Surrogate-model predictions

a ThRh3 (100)/sodium bromide (100) junction was studied in surrogate r²SCAN+rVV10 (remark: this method failed a lab check: work of separation), where its ideal work of separation (W_sep) equals 0.8 J m⁻².

P41212 MgAs4(101) on Fm-3m Rb2Se(110) was studied in surrogate r²SCAN+rVV10, where its ideal work of separation (W_sep) equals 0.81 J m⁻².

a dititanium carbide (100)/gold (111) junction was studied in surrogate r²SCAN+rVV10, where its ideal work of separation (W_sep) equals 2.71 J m⁻².

Within surrogate r²SCAN+rVV10, a germanium monosulfide (100)/Ca2PI (0001) junction is found to have an ideal work of separation (W_sep) of 0.19 J m⁻².

a molybdenum diphosphide (010)/trinickel boride (001) junction was studied in surrogate r²SCAN+rVV10, where its ideal work of separation (W_sep) equals 4.23 J m⁻².

osmium (0001)/iridium oxide (101) was studied in surrogate r²SCAN+rVV10 (remark: this method has passed no lab check, and failed one on pairs that react), where its separation work equals 3.39 J m⁻².

a lanthanum nitride (100)/rubidium tetrafluoroaluminate (111) junction was studied in surrogate r²SCAN+rVV10, where its ideal work of separation (W_sep) equals 0.73 J m⁻².

a titanium nitride (100)/HgCdTe2 (001) [zincblende (100)] junction was studied in surrogate r²SCAN+rVV10 (remark: this method failed a lab check: work of separation), where its ideal work of separation (W_sep) equals 0.65 J m⁻².